Estimates from a network trained on simulations for real and hypothetical materials

- Sr2Ga2GeO7 in P21: ML-DFT (r2SCAN) estimated bandgap 3.78 eV